Rb2IrCl5F (I4mm) by ML-r2SCAN+rVV10 → predicted E<sub>g</sub> (with SOC) 0.1 eV
BaCaMgNbCo2N (Cm) by ML-DFT (r2SCAN) → universal anisotropy index A^U 1.5
triclinic Ho<sub>4</sub>Bi<sub>2</sub>O<sub>9</sub> (P1, no. 1), 300 K by ML-DFT (r2SCAN) → frequency ω at which the normalized cumulative κ<sub>L</sub> reaches 90% 120 cm^-1
BaIn2Te4 (I4/m) by ML-r2SCAN+rVV10 → effective mass of electrons in the (001) plane 0.3 m0